To the reader: each result here is what a machine-learned model estimates the named functional would give, not a calculation or measurement. Some random noise has been added.

Result for an interstitial Na atom trapped by a vacancy with two C on neighbouring lattice sites in Si (remark: all defects neutral), ML-estimated HSE06 level, interstitial trapping energy: about 3.81 eV.
If ML-estimated r2SCAN is used for the Fe(110)/Ni2B(101) (CuAl2 structure) interface with 8.6 atoms of F per square nanometre (remark: not checked against measurements), the resulting relaxed separation energy per unit area is 0.8 J/m2.
Here the work of separation (relaxed separated slabs minus the joined interface, per unit area, with the impurity on its preferred side) for an overlayer of Rh(111) on β-gallia-type Ga2O3(100) with O at 10.4 atoms per nm² at the buried interface (remark: not checked against measurements) is given by ML-estimated r2SCAN as 0.11 J/m2.
With the ML-estimated r2SCAN+rVV10 functional, the relaxed work of separation for the Pt(001)/KCl(110) (rock salt structure) junction incorporating O at a coverage of 0.50 ML (remark: this method failed a lab check: a work of adhesion's change between two substrates) works out to 0.8 J/m².
When one Re atom in place of a host Mo atom adjacent to a vacant Se site in monolayer MoSe2 is treated with ML-estimated HSE06, the neutral-pair binding energy (positive when the pair is more stable than its separate neutral parts) is 0.8 eV.
The table lists the ML-estimated HSE06 neutral complex binding energy for the nearest-neighbour configuration of the Sc interstitial and one C atom in an interstitial position in WS2 (P63/mmc) as about 0.13 eV.
ML-estimated r2SCAN | Sn(100) bonded to V-ended 211 MAX-type V2AlC(0001) with H at a dose of 1.4e15 cm^-2 in between (remark: not checked against measurements) | film-substrate work of separation (including relaxation, with the impurity remaining on the surface where it is more stable) | about 0.2 J/m2
The ML-estimated HSE06 pair binding energy (energy of the isolated neutral defects minus that of the neutral pair) for an interstitial Cl atom and Zn substituting for Si side by side in Si (Fd-3m) is about 1.8 eV.
When one Bi atom in place of a host S atom and As on the S sublattice side by side in monolayer WS2 (remark: all defects neutral) is treated with ML-estimated HSE06, the pair binding energy is 0.9 eV.
ML-estimated r2SCAN+rVV10 puts the relaxed work of adhesion for the Re(0001)-on-wolframite-type MgWO4(-111) interface carrying 4.5 atoms of S per square nanometre (remark: this method failed a lab check: a work of adhesion's change between two substrates) at 0.33 J/m2.
